compound  space group  case  functional  remark  result
amorphous W33Sb14Se46S7  -  -  ML-DFT (r2SCAN)  a learned potential made the glass  εs 17.1
amorphous Ga58Fe16Nb8B18  -  -  ML-DFT (r2SCAN)  a learned potential made the glass  energy of formation 0.07 eV atom⁻¹
amorphous W67Al18Ta15  -  -  ML-DFT (r2SCAN)  a learned potential made the glass  ρ 15.75 g/cm^3
Ga(010) on Ti-terminated CaTiO3(010)  -  -  ML-r2SCAN+rVV10  this method failed a lab check  W_sep 0.87 J m⁻²
Al0.6875Ga0.3125As0.5625Sb0.4375/Al0.5In0.5As heterojunction, pseudomorphic on InP(110)  -  -  ML-HSE06 + SOC  this method failed a lab check  conduction band step from Al0.6875Ga0.3125As0.5625Sb0.4375 to In0.5Al0.5As -0.49 eV
Ba6Cu3SbP2O15  P4/mmm  -  ML-hybrid DFT (HSE06)  -  estimated energy band gap 1.47 eV
C  P63/mmc  dilute Ba solute  ML-r2SCAN+rVV10  -  enthalpy of solution from the pure element 7.61 eV
amorphous 77.9SnO2·16.3In2O3·5.8GeO2  -  -  ML-r2SCAN+rVV10  a learned potential made the glass  ρ 6.58 g/cm^3